Q: What does ML-hybrid DFT (HSE06) give for Sr5(PO4)3(O2) (space group P63/m)?
A: The predicted band gap is 0.8 eV.

Q: What does ML-hybrid DFT (HSE06) give for FrCsPo2Au2 (space group P1, No. 1)?
A: The predicted band gap is 1.6 eV.

Task: estimate the ML-GW (G0W0 from r²SCAN) result for Sr2BiV3O11 (space group P-1, No. 2).
Answer: predicted band gap 4.7 eV

Q: What does ML-hybrid DFT (HSE06) give for NaInAs (space group C2/m)?
A: The predicted band gap is 0.7 eV.

Task: estimate the ML-GW (G0W0 from r²SCAN) result for Sr3Ga3SbZr2O14 (space group P321, No. 150).
Answer: predicted band gap 6.1 eV

Q: What does ML-DD-r²SCANH with spin-orbit coupling give for LiGaBr4 (space group I-4, No. 82)?
A: The predicted band gap is 6.6 eV.

Task: estimate the ML-hybrid DFT (HSE06) result for MnRe2O6 (space group P-31m).
Answer: predicted band gap 0.7 eV

Q: What does ML-hybrid DFT (HSE06) give for Li9Ac2Y4Sc3Se18 (space group P2/c, No. 13)?
A: The predicted band gap is 2.4 eV.

Q: What does ML-hybrid DFT (HSE06) give for SrFePdAs2 (space group I-4m2)?
A: The predicted band gap is 0.0 eV.

Task: estimate the ML-DD-r²SCANH with spin-orbit coupling result for Zr2Hf3Rh3Cu2Sn2Sb3 (space group R3m, No. 160).
Answer: predicted band gap 0.8 eV

Q: What does ML-G0W0 with spin-orbit coupling give for Ag2SiS3 (space group Cmc21, No. 36)?
A: The predicted band gap is 2.5 eV.

Q: What does ML-hybrid DFT (HSE06) give for perovskite CoInO3 (space group Pnma, No. 62)?
A: The predicted band gap is 2.9 eV.

Q: What does ML-hybrid DFT (HSE06) give for Ta2CSb2 (space group R-3m, No. 166)?
A: The predicted band gap is 0.0 eV.

Task: estimate the ML-hybrid DFT (HSE06) result for NaNbO2NH (space group R-3).
Answer: predicted band gap 4.1 eV

Task: estimate the ML-evGW0 result for Na3Sb3P3N11 (space group R3m, No. 160).
Answer: predicted band gap 3.3 eV

Task: estimate the ML-GW (G0W0 from r²SCAN) result for SrGaPH6 (space group R3, No. 146).
Answer: predicted band gap 5.6 eV

Q: What does ML-hybrid DFT (HSE06) give for Na2Ca6O7 (space group P42/mnm, No. 136)?
A: The predicted band gap is 4.8 eV.

Task: estimate the ML-hybrid DFT (HSE06) result for Zr4SeN3 (space group P63/mmc).
Answer: predicted band gap 0.0 eV

Q: What does ML-hybrid DFT (HSE06) give for ordered NaBa1.5Sr1.5CaB3N6 (space group R-3m, No. 166)?
A: The predicted band gap is 3.2 eV.

Task: estimate the ML-hybrid DFT (HSE06) result for SrCuNiO4 (space group I4mm, No. 107).
Answer: predicted band gap 0.0 eV

Task: estimate the ML-hybrid DFT (HSE06) result for SrMgB12O8N8 (space group Pc).
Answer: predicted band gap 5.7 eV

Task: estimate the ML-hybrid DFT (HSE06) result for C8H2O3Br2 (space group P-1, No. 2).
Answer: predicted band gap 3.3 eV

Task: estimate the ML-hybrid DFT (HSE06) result for In6Ge5Pd24S9 (space group I4/mcm, No. 140).
Answer: predicted band gap 0.0 eV

Task: estimate the ML-hybrid DFT (HSE06) result for LaBiSe3 (space group Pna21).
Answer: predicted band gap 1.7 eV

Q: What does ML-HSE06+D3 give for ordered Sb2Te0.5S0.5 (space group Cmcm, No. 63)?
A: The predicted band gap is 0.0 eV.

Task: estimate the ML-hybrid DFT (HSE06) result for Mg5Sn4As (space group R-3m, No. 166).
Answer: predicted band gap 0.0 eV

Q: What does ML-HSEsol give for LiSr2GeF (space group Pmma, No. 51)?
A: The predicted band gap is 0.5 eV.

Q: What does ML-hybrid DFT (HSE06) give for La3SbAs2 (space group P1, No. 1)?
A: The predicted band gap is 0.2 eV.

Task: estimate the ML-hybrid DFT (HSE06) result for Y6Se2S3 (space group R-3m, No. 166).
Answer: predicted band gap 0.0 eV

Task: estimate the ML-hybrid DFT (HSE06) result for CuH10As4O16 (space group P-1, No. 2).
Answer: predicted band gap 4.6 eV

Task: estimate the ML-hybrid DFT (HSE06) result for CsTa4NiBi2S15 (space group C2/m, No. 12).
Answer: predicted band gap 0.1 eV

Task: estimate the ML-hybrid DFT (HSE06) result for Na2LiBe2F7 (space group P-421m, No. 113).
Answer: predicted band gap 9.6 eV